A fitted model's guesses for known or invented materials:

Crystal; Symmetry; Case; Functional; Remark; Ionisation energy [eV]
AgP(CrO4)2; R-3; (10-14) surface, from the bulk band edges; ML-hybrid DFT (HSE06); -; 8.21
La2NpO6; C2/m, No. 12; (0 1 0) surface plane, from the bulk band edges; ML-DFT (r2SCAN); -; 4.69
K15Pa3Co2Ag3Te9Se8; P-1; (001) surface, from the bulk band edges; ML-hybrid DFT (HSE06); -; 3.59
P28H26Mn2N4O10; P-1, No. 2; (1 1 0) surface plane, from the bulk band edges; ML-hybrid DFT (HSE06); -; 5.59
InGa2As3; Cc, No. 9; (0 1 0) surface plane, from the bulk band edges; ML-r2SCAN+rVV10; -; 5.07
gallia (Ga2O3); R-3c, No. 167; (0001) surface plane, from the bulk band edges; ML-r2SCAN+U; -; 7.10
K3LiTi4Mn4O16; Fmm2, No. 42; (1 3 1) surface plane, from the bulk band edges; ML-hybrid DFT (HSE06); -; 5.81
BaSr(CO3)2; P21/m, No. 11; (1 0 -1) surface plane, from the bulk band edges; ML-hybrid DFT (HSE06); -; 6.62
Ca3Fe2H2Rh6O16; P-1; (2-11) surface, from the bulk band edges; ML-hybrid DFT (HSE06); -; 5.44
Cu2MoO4; Fddd, No. 70; (1 1 0) surface plane, from the bulk band edges; ML-hybrid DFT (HSE06); -; 6.40
S2O5; P21, No. 4; (0 0 1) surface plane, from the bulk band edges; ML-DFT (r2SCAN); -; 8.67
Mg2Zn10TeSe3O12; P21/m, No. 11; (1 1 1) surface plane, from the bulk band edges; ML-hybrid DFT (HSE06); -; 5.88
La4S4Se3; Amm2, No. 38; (1 0 0) surface plane, from the bulk band edges; ML-DFT (r2SCAN); -; 5.22
RbTmSiS4; P212121, No. 19; (0 1 0) surface plane, from the bulk band edges; ML-r2SCAN+rVV10; 4f levels left out; 6.41
Co2ZnTe3; Cc, No. 9; (0 1 0) surface plane, from the bulk band edges; ML-r2SCAN+rVV10; -; 5.09
AgMg2AlS4; Pmn21, No. 31; (0 1 0) surface plane, from the bulk band edges; ML-DFT (r2SCAN); -; 6.46
magnesium ditantalate (MgTa2O6); Pbcn, No. 60; (1 1 1) surface plane, from the bulk band edges; ML-DFT (r2SCAN); -; 7.90
Na3NiHP2O8; P-1, No. 2; (1 0 1) surface plane, from the bulk band edges; ML-DFT (r2SCAN); -; 5.80
BaSr2S3; P-3m1, No. 164; (11-20) surface plane, from the bulk band edges; ML-r2SCAN+rVV10; -; 4.74
C18H16N2S2; P21/c, No. 14; (0 1 0) surface plane, from the bulk band edges; ML-r2SCAN+rVV10; -; 5.21
Sr2MgRaSe4; I-42m, No. 121; (0 0 1) surface plane, from the bulk band edges; ML-r2SCAN+rVV10; -; 4.71
germanium oxide (GeO2); P-1, No. 2; (0 0 1) surface plane, from the bulk band edges; ML-hybrid DFT (HSE06); -; 10.27
AgScP2Se6; P-31c, No. 163; (10-10) surface plane, from the bulk band edges; ML-r2SCAN+rVV10; -; 5.85
NaCaFeAmO6; F-43m, No. 216; (1 1 0) surface plane, from the bulk band edges; ML-r2SCAN+U; -; 6.08